ML estimates:

When PdCu47Ge6 (P-6, hexagonal) is calculated with ML-DFT-r2SCAN, the transverse elastic wave velocity v_t is 2.3 km/s.
We ran ML-DFT-r2SCAN on CuCa2BiRh (P4/mmm, tetragonal) and found that its degree of transport spin polarisation is 1 %.
When Si5H4N2O4Zn (P2_1/c, monoclinic) is calculated with ML-r2SCAN+SOC, the coefficient α of the linear-in-k spin splitting in the conduction band is 0.000 eV Å.
When Y2Ti6Cd2Bi4IrRh (Pmmn, orthorhombic) is calculated with ML-DFT-r2SCAN, the total density of states (TDOS) at E_F is 0.48 per eV per atom.